# Surrogate-model predictions for materials that may not exist

With ML-r²SCAN+rVV10, we obtain for amorphous Sn59In18S19Zn4 oxide (remark: a learned potential made the glass) a formation energy of -1.8 eV/atom.